ML estimates for materials that may not exist (not first-principles results)

With ML-r2SCAN+rVV10, we obtain for a-Al0.81B0.16Zr0.03O1.52 (remark: a learned potential made the glass) a Young's modulus (Y) of 146 GPa.